{"formula": "K2US4", "sg": "I4/mmm", "xc": "ML-r2SCAN shifted to the HSE06 gap with spin–orbit coupling", "refractive index at 589 nm (E ⊥ c)": 2.58}
{"formula": "BiOCl", "sg": "P4/nmm", "xc": "ML-r2SCAN shifted to the HSE06 gap with spin–orbit coupling", "refractive index at 589 nm (E ⊥ c)": 2.58}
{"formula": "K2CaMn(AsO4)2", "sg": "P-3m1, No. 164", "xc": "ML-r2SCAN+U shifted to the HSE06 gap", "refractive index at 589 nm (E ⊥ c)": 1.72}
{"formula": "Ba2Ca2BiAsSe", "sg": "I4mm", "xc": "ML-r2SCAN+rVV10 shifted to the HSE06 gap", "refractive index at 589 nm (E ⊥ c)": 3.59}
{"formula": "Sr7CaIr2Se12", "sg": "R32, No. 155", "xc": "ML-r2SCAN shifted to the HSE06 gap", "refractive index at 589 nm (E ⊥ c)": 2.46}
{"formula": "TlGeO2", "sg": "P41, No. 76", "xc": "ML-r2SCAN shifted to the HSE06 gap", "refractive index at 589 nm (E ⊥ c)": 2.40}
{"formula": "SrRhO4", "sg": "I41/a, No. 88", "xc": "ML-r2SCAN shifted to the HSE06 gap", "refractive index at 589 nm (E ⊥ c)": 3.26}
{"formula": "Cs2Na3B3H10N2", "sg": "P3m1, No. 156", "xc": "ML-r2SCAN+rVV10 shifted to the HSE06 gap", "refractive index at 589 nm (E ⊥ c)": 1.64}